Wherever a method is named below, the value is a machine-learned estimate of what it would give, not a calculation or measurement. Some random noise has been added.

System: the Zn2InV complex in Ge; functional: ML-predicted HSE06; total binding energy (energy released on assembling the neutral cluster from isolated neutral defects): 3.0 eV.
With ML-predicted HSE06, the total vacancy-dopant binding energy for a monovacancy with one Mg and three Bi substituted in its first shell in Si (remark: all defects neutral) is 7.25 eV.
With ML-predicted HSE06, the binding energy for interstitial Co and interstitial Ru side by side in germanium (remark: all defects neutral) is 0.8 eV.
In ML-predicted HSE06, the neutral binding energy (referenced to the two isolated neutral defects, positive if pairing is favoured) associated with silicon containing In substituting for Si and one Ti atom in place of a host Si atom as nearest neighbours is about -0.5 eV.
The neutral binding energy (referenced to the two isolated neutral defects, positive if pairing is favoured) for a complex of the Ta_i defect and Cl at a site normally held by Si at nearest-neighbour separation in Si (Fd-3m), according to ML-predicted HSE06, is 2.0 eV.
In the ML-predicted HSE06 description of germanium containing one Al atom in an interstitial position and one Ta atom in an interstitial position as nearest neighbours, the defect binding energy (pair and separate parts all uncharged, positive means bound) is 1.3 eV.
For the C3V cluster in Si (Fd-3m) after capturing the Nb interstitial, the interstitial binding energy (relative to the existing neutral cluster and a distant neutral interstitial, positive if bound) expected from ML-predicted HSE06 is 4.2 eV.
We report the ML-predicted HSE06 trap binding energy (last interstitial only, all species neutral, positive if trapped) for the N2V complex in Ge after capturing a single Mo interstitial as about 3.7 eV.
If you need the neutral-pair binding energy (positive when the pair is more stable than its separate neutral parts) for the nearest-neighbour pair of an extra O atom between lattice sites and the Cd-on-Si substitution in SiGe, ordered as zinc blende (the real alloy is random), ML-predicted HSE06 gives 0.5 eV.
The entry for silicon containing one Pd atom in an interstitial position attached to a vacancy decorated with one Ga on adjacent substitutional sites records the ML-predicted HSE06 interstitial detachment energy (cost of moving the added interstitial far from the cluster, all species neutral) as about 3.8 eV.
The ML-predicted HSE06 trapping energy (energy released when the neutral cluster binds one more neutral interstitial) for Si (Fd-3m) containing a single Mn interstitial attached to a vacancy whose nearest neighbours include three Zn is about 2.35 eV.
For a complex of one vacancy and one Ge and three B on adjoining lattice sites in Si (remark: all defects neutral), we find the ML-predicted HSE06 overall binding energy to be about 2.4 eV.
According to ML-predicted HSE06, the cluster binding energy (isolated neutral vacancy and dopants minus the neutral cluster) for a vacancy whose nearest neighbours include one Be and two N in silicon equals about 6.0 eV.
ML-predicted HSE06 puts the stepwise interstitial binding energy for interstitial H trapped by a cluster of two B substituted next to a vacancy in Ge (remark: all defects neutral) at about 3.26 eV.
